ordered HfAl0.8In0.2 [P4/mmm, #123] was studied in ML-r2SCAN, where its reflectance (λ = 650 nm) equals 50.2 %.
PrZnGa [P6_3/mmc, #194] was studied in ML-r2SCAN, where its reflectance (λ = 650 nm) equals 47.2 %.